These calculated values have been blurred a little, so none is exact

When a nearest-neighbor pair of a vacant oxygen site and a W_Hf substitution in monoclinic HfO2 is calculated with approximate HSE06, the location of ε(+1/0) above the valence band edge is 3.65 eV.
We ran approximate r2SCAN on the -1 state of Br atom at an interstitial site in SiC (3C) (remark: The final single points moved r2SCAN's barrier by -0.14 eV, so it depends on the k-points, or on which electronic state a run finds) and found that its diffusion barrier (in all three dimensions) is 0.83 eV.
We ran approximate HSE06 on La on Al's site next to Ti on Al's site in α-Al2O3 and found that its pair binding energy for a Fermi level at mid-gap is 0.35 eV.
When the nearest-neighbour configuration of substitutional In on the Ga site and one P atom in place of a host N atom in alpha-GaN is calculated with approximate HSE06, the location of ε(+2/+1) above the valence band edge is -0.51 eV.